Approximate values from a learned model for real and hypothetical materials

Calculations on Ni74Ta15Mo11 amorphous alloy with ML-r2SCAN (remark: a learned potential made the glass) yield a density of 11.1 g/cm³.
Calculations on amorphous 46.2Ga2O3·42.5In2O3·11.3ZnO with ML-r2SCAN+rVV10 (remark: a learned potential made the glass) yield a density of 6.1 g/cm³.
Calculations on amorphous La39Hf35Si16In10 oxide with ML-r2SCAN+rVV10 (remark: a learned potential made the glass) yield a density of 6.8 g/cm³.
With ML-r2SCAN, we obtain for amorphous Co73P12B15 (remark: a learned potential made the glass) a density of 8.0 g/cm³.
With ML-r2SCAN+rVV10, we obtain for amorphous 80HfO2·12TiO2·8SrO (remark: a learned potential made the glass) a density of 8.4 g/cm³.
Calculations on amorphous 72.6ZrO2·20.4Al2O3·7La2O3 with ML-r2SCAN+rVV10 (remark: a learned potential made the glass) yield a density of 5.0 g/cm³.
With ML-r2SCAN+rVV10, we obtain for a-As18Te78Se4 (remark: a learned potential made the glass) a density of 5.5 g/cm³.
With ML-r2SCAN+rVV10, we obtain for amorphous 77ZrO2·13WO3·10MgO (remark: a learned potential made the glass) a density of 5.6 g/cm³.